Estimates, from a fitted model

For each compound: ML-estimated Debye temperature Θ_D [kelvins]; ML-estimated average atomic volume [Å³]; ML-estimated formation enthalpy [eV/atom]; ML-estimated Young's modulus [GPa]
LaNi2P0.76Ge1.24 = 342, 16.59, -0.83, 141
Ni₂CaSb₂ = 255, 19.69, -0.57, 76
Cs3Ge2BrCl6 = 150, 34.2, -1.59, 18.5
DyMg3Pt = 250, 21.6, -0.59, 72
LaZn3P2.76Sb0.24 = 332, 20.7, -0.72, 100
V₈MnH₆O₅ = 567, 8.63, -1.25, 204
Os₄Al₁₂La = 392, 16.20, -0.50, 201
LuOs4P12 = 488, 15.18, -0.62, 262